Machine-learning estimates, not calculations

* thorium diselenide (100) deposited on AgLaOS (001): surrogate r²SCAN+rVV10 interfacial work of separation 0.77 J m⁻²